InGaP (In fraction 0.25)/AlSb heterojunction, (001) orientation, at the in-plane lattice constant of Si0.5Ge0.5 by ML-HSE06+SOC (remark: this method failed a lab check) => valence-band offset (In0.25Ga0.75P minus AlSb) -1.14 eV
GaAsSb (Sb fraction 0.4375)/Si heterojunction, (001) orientation, at the in-plane lattice constant of Si0.75Ge0.25 by ML-HSE06+SOC (remark: this method failed a lab check) => valence-band offset (GaAs0.5625Sb0.4375 minus Si) 0.95 eV
InGaP (In fraction 0.8125)/InAs heterojunction, (001) orientation, at the in-plane lattice constant of InP by ML-HSE06+SOC (remark: this method failed a lab check) => valence-band offset (In0.8125Ga0.1875P minus InAs) -0.52 eV
ZnCdS (Zn fraction 0.0625)/InAlAs (In fraction 0.5625) heterojunction, (001) orientation, at the in-plane lattice constant of GaAs by ML-HSE06+SOC (remark: this method failed a lab check) => valence-band offset (Zn0.0625Cd0.9375S minus In0.5625Al0.4375As) -1.33 eV
In0.125Al0.6875Ga0.1875N/AlN on GaN(0001) by ML-HSE06+SOC (remark: this method failed a lab check) => valence-band offset (In0.125Al0.6875Ga0.1875N minus AlN) 0.16 eV
GaAsSb (Sb fraction 0.4375)/ZnSeTe (Te fraction 0.375) heterojunction, (001) orientation, at the in-plane lattice constant of In0.25Al0.75As by ML-HSE06+SOC (remark: this method failed a lab check) => valence-band offset (GaAs0.5625Sb0.4375 minus ZnSe0.625Te0.375) 0.84 eV
InGaN (In fraction 0.375)/Mg0.3125Cd0.0625Zn0.625O heterojunction, (10−10) orientation, at the in-plane lattice constant of ZnO by ML-HSE06+SOC (remark: this method failed a lab check) => valence-band offset (In0.375Ga0.625N minus Mg0.3125Cd0.0625Zn0.625O) 0.49 eV
In0.3125Al0.6875As0.25Sb0.75/In0.0625Al0.875Ga0.0625Sb heterojunction, (110) orientation, at the in-plane lattice constant of GaAs0.25Sb0.75 by ML-HSE06+SOC (remark: this method failed a lab check) => valence-band offset (In0.3125Al0.6875As0.25Sb0.75 minus In0.0625Al0.875Ga0.0625Sb) -0.06 eV
AlGaN (Al fraction 0.375)/Mg0.25Cd0.0625Zn0.6875O heterojunction, (0001) orientation, at the in-plane lattice constant of GaN by ML-HSE06+SOC (remark: this method failed a lab check) => valence-band offset (Al0.375Ga0.625N minus Mg0.25Cd0.0625Zn0.6875O) -0.15 eV
InGaSb (In fraction 0.125)/In0.1875Al0.8125As0.125Sb0.875 heterojunction, (001) orientation, at the in-plane lattice constant of Al0.125Ga0.875Sb by ML-HSE06+SOC (remark: this method failed a lab check) => valence-band offset (In0.125Ga0.875Sb minus In0.1875Al0.8125As0.125Sb0.875) 0.43 eV
AlGaP (Al fraction 0.1875)/Hg0.0625Zn0.9375Se0.875Te0.125 heterojunction, (001) orientation, at the in-plane lattice constant of AlP by ML-HSE06+SOC (remark: this method failed a lab check) => valence-band offset (Al0.1875Ga0.8125P minus Hg0.0625Zn0.9375Se0.875Te0.125) -0.19 eV
Si0.75Ge0.21875Sn0.03125/Al0.90625Ge0.09375 on Ge(001) by ML-HSE06+SOC (remark: this method failed a lab check) => valence-band offset (Si0.75Ge0.21875Sn0.03125 minus Al0.90625Ge0.09375) 0.38 eV
In0.125Ga0.875N/Al0.875Ga0.125N on GaN(10−10) by ML-HSE06+SOC (remark: this method failed a lab check) => valence-band offset (In0.125Ga0.875N minus Al0.875Ga0.125N) 0.65 eV
ZnCdSe (Zn fraction 0.1875)/In0.1875Al0.8125As0.625Sb0.375 heterojunction, (001) orientation, at the in-plane lattice constant of In0.375Al0.625As by ML-HSE06+SOC (remark: this method failed a lab check) => valence-band offset (Zn0.1875Cd0.8125Se minus In0.1875Al0.8125As0.625Sb0.375) -0.93 eV
Ge/Al0.6875Ga0.3125P0.875Sb0.125 on Ge0.9Sn0.1(110) by ML-HSE06+SOC (remark: this method failed a lab check) => valence-band offset (Ge minus Al0.6875Ga0.3125P0.875Sb0.125) 0.99 eV
In0.25Ga0.75As0.1875Sb0.8125/InAlSb (In fraction 0.375) heterojunction, (001) orientation, at the in-plane lattice constant of GaSb by ML-HSE06+SOC (remark: this method failed a lab check) => valence-band offset (In0.25Ga0.75As0.1875Sb0.8125 minus In0.375Al0.625Sb) 0.09 eV